These notes report only estimates from a machine-learned model of what the named methods would give, not calculations or measurements. Some random noise has been added.

The ML-predicted HSE06 result for the E_bind for neutral defects (positive = bound) of a fluorine-site vacancy paired with substitutional nitrogen on the fluorine site in fluorite calcium fluoride is 2.5 eV.
ML-predicted HSE06 predicts the binding energy E_b for neutral pair from neutral constituents (isolated defects minus complex) for a Mn(i)-Co(Ge) pair in α-quartz germanium oxide to be about 5.8 eV.
In ML-predicted r2SCAN+rVV10, the work of separation associated with CuZn(110) on N-terminated tungsten carbide-structured TaN(0001) with 3.4e14 atoms/cm² of S where the two meet (remark: this method has passed no lab check, and failed one on pairs that react) is 1.3 J/m2.
Note that the ML-predicted HSE06 defect-pair binding energy for a complex of one vanadium atom adsorbed on the sheet and Se substituting for S at nearest-neighbour separation in 1L WS₂ (remark: all defects neutral) is 0.4 eV.
For an interface between Pt (fcc) and Si(110) containing one Te atom in place of a host Si atom (remark: an idealized interface), we find the ML-predicted r2SCAN segregation energy (best interface site versus semiconductor bulk, negative values favour pile-up) to be -2.24 eV.
In this work, the binding energy (neutral defects, positive means attraction) for a silver interstitial defect paired with substitutional lanthanum on the indium site in bixbyite indium oxide at the ML-predicted HSE06 level is 0.47 eV.
ML-predicted r2SCAN+rVV10 | the Pb(001)/NiSi(111) interface after the addition of C at 1.22 monolayer coverage (remark: this method has passed no lab check, and failed one on pairs that react) | separation energy per unit area (after relaxation, impurity kept on the side that minimizes the energy) | 1.0 J/m2
With exchange and correlation described by ML-predicted HSE06, the binding energy (positive if they attract) (between neutral defects) for an interstitial nitrogen atom next to a tungsten substitutional on zinc in zinc-blende ZnS (F-43m, No. 216) is 5.3 eV.
The short answer is that the ML-predicted r2SCAN relaxed film-substrate work of separation for the interface between Ta(110) and TiN(110) containing 6.8 N atoms per square nanometre (remark: not checked against measurements) is 2.50 J/m2.
The ML-predicted r2SCAN+rVV10 functional places the relaxed separation work (lower of the values for leaving the impurity on the film or on the substrate) for Au(001) in contact with TaC(001) across an interface containing 7.6e14 Ti atoms per square centimetre (remark: this method has passed no lab check, and failed one on pairs that react) at 3.27 J/m2.
The ML-predicted HSE06 data give the binding energy (positive if they attract) (between neutral defects) for the vacancy–Mo complex (V_N–Mo_B) in h-boron nitride (P6_3/mmc, No. 194) as 3.8 eV.
Estimated segregation energy per dopant atom for one Mo atom in an interstitial position at the buried interface of Mg (hcp)-covered Si(111) (remark: an idealized interface) (ML-predicted r2SCAN): -1.0 eV.
The interfacial segregation energy that ML-predicted r2SCAN assigns to the O_i defect at the boundary between Si(110) and a film of Ni₂Ga₃ (remark: an idealized interface) is -0.67 eV.
Using ML-predicted r2SCAN, we find that the work of separation for Rh(001) on PdCoO₂(011̄2) with N at 5.8 atoms per nm² where the two meet (remark: not checked against measurements) is 1.0 J/m2.
For SrO-terminated SrTiO₃(001) covered first with 13.2 atoms of O per square nanometre and then with Co(0001) (remark: this method failed a lab check: a work of adhesion's change between two substrates), the relaxed separation energy per unit area expected from ML-predicted r2SCAN+rVV10 is about 0.84 J/m2.
[ML-predicted HSE06] The E_b (neutral pair from neutral constituents, positive if bound) for B on La's site next to interstitial Fe in hexagonal La2O3 (P-3m1) is 2.3 eV.
Our ML-predicted r2SCAN estimate of the segregation energy for the Be-on-Si substitution at the plane of contact between LaSi and SiGe(001) (remark: an idealized interface) is -0.8 eV.
With ML-predicted r2SCAN, the relaxed work of adhesion for a layer of Ag(001) on a substrate of TiN(110) with 11.9 N atoms per square nanometre sandwiched between them (remark: not checked against measurements) is about 1.1 J/m2.
